Estimated by a model fitted to DFT

| formula | case | theory | remark | result |
|---|---|---|---|---|
| 4H-silicon carbide | complex formed by a B substitutional on C and interstitial Mn | ML-predicted HSE06 | shallow levels aren't counted | double donor level (+2/+1) above Ev 0.91 eV |
| baddeleyite-type hafnia | complex formed by a Lu substitutional on Hf and interstitial N | ML-predicted HSE06 | shallow levels aren't counted | donor level (+1/0) below Ec 3.45 eV |